Learned estimates of DFT results (not simulated directly)

With an ML model of a dielectric-dependent hybrid + SOC, we obtain for the β-Al1.25In0.25Ga0.5O3/β-Al0.75In0.5Ga0.75O3 heterojunction on a (−201) β-Ga2O3 substrate (remark: this method failed a lab check) a CBM of the second layer relative to the first layer of -0.6 eV.

With an ML model of a dielectric-dependent hybrid + SOC, we obtain for β-Al1.25Ga0.75O3/β-Al0.75In0.25GaO3 on β-AlGaO3(010) (remark: this method failed a lab check) a CBM of the second layer relative to the first layer of -0.9 eV.

Calculations on La0.5Bi0.5AlO3/KNbO3 on LaAlO3(001) with an ML model of a dielectric-dependent hybrid + SOC (remark: this method failed a lab check) yield a CBM of the second layer relative to the first layer of -1.6 eV.

Calculations on the BiScO3/SrxCa1−xTiO3 (x = 0.5) heterojunction on a (001) Ba0.5Pb0.5TiO3 substrate with an ML model of a dielectric-dependent hybrid + SOC (remark: this method failed a lab check) yield a CBM of the second layer relative to the first layer of -0.7 eV.

With an ML model of a dielectric-dependent hybrid + SOC, we obtain for the SrxPb1−xHfO3 (x = 0.5)/PbZrxTi1−xO3 (x = 0.5) heterojunction on a (001) KTa0.5Nb0.5O3 substrate (remark: this method failed a lab check) a CBM of the second layer relative to the first layer of -0.6 eV.

Calculations on KTaO3/LaScO3 on NdGaO3(001) with an ML model of a dielectric-dependent hybrid + SOC (remark: this method failed a lab check) yield a CBM of the second layer relative to the first layer of 2.7 eV.

With an ML model of a dielectric-dependent hybrid + SOC, we obtain for the β-(AlxGa1−x)2O3 (x = 0.25)/β-Al0.75In0.5Ga0.75O3 heterojunction on a (001) β-Al1.25Ga0.75O3 substrate (remark: this method failed a lab check) a CBM of the second layer relative to the first layer of -0.5 eV.

Calculations on the β-AlGaO3/β-Al0.5In0.25Ga1.25O3 heterojunction on a (001) β-Al0.75Ga1.25O3 substrate with an ML model of a dielectric-dependent hybrid + SOC (remark: this method failed a lab check) yield a CBM of the second layer relative to the first layer of -0.8 eV.

Calculations on the SrZrxTi1−xO3 (x = 0.5)/BiInO3 heterojunction on a (001) SrTiO3 substrate with an ML model of a dielectric-dependent hybrid + SOC (remark: this method failed a lab check) yield a CBM of the second layer relative to the first layer of 0.0 eV.

With an ML model of a dielectric-dependent hybrid + SOC, we obtain for the SrxPb1−xSnO3 (x = 0.5)/LaAlxLu1−xO3 (x = 0.5) heterojunction on a (001) KTaO3 substrate (remark: this method failed a lab check) a CBM of the second layer relative to the first layer of 2.9 eV.

Calculations on the SrHfxTi1−xO3 (x = 0.5)/AgTaO3 heterojunction on a (001) SrTiO3 substrate with an ML model of a dielectric-dependent hybrid + SOC (remark: this method failed a lab check) yield a CBM of the second layer relative to the first layer of -0.7 eV.

Calculations on PbTiO3/KTa0.25Sb0.75O3 on SrZrO3(001) with an ML model of a dielectric-dependent hybrid + SOC (remark: this method failed a lab check) yield a CBM of the second layer relative to the first layer of -1.2 eV.

Calculations on β-Al0.75Ga1.25O3/β-Al1.5In0.5O3 on β-Al0.25In0.25Ga1.5O3(010) with an ML model of a dielectric-dependent hybrid + SOC (remark: this method failed a lab check) yield a CBM of the second layer relative to the first layer of 0.1 eV.

With an ML model of a dielectric-dependent hybrid + SOC, we obtain for the KNbO3/BaGeO3 heterojunction on a (001) KNbO3 substrate (remark: this method failed a lab check) a CBM of the second layer relative to the first layer of -1.1 eV.

Calculations on CaHfO3/K0.5Ag0.5NbO3 on K0.5Ag0.5Ta0.25Nb0.75O3(001) with an ML model of a dielectric-dependent hybrid + SOC (remark: this method failed a lab check) yield a CBM of the second layer relative to the first layer of -3.3 eV.

Calculations on the NaNbO3/CaHfxTi1−xO3 (x = 0.5) heterojunction on a (001) KTa0.25Nb0.75O3 substrate with an ML model of a dielectric-dependent hybrid + SOC (remark: this method failed a lab check) yield a CBM of the second layer relative to the first layer of 1.4 eV.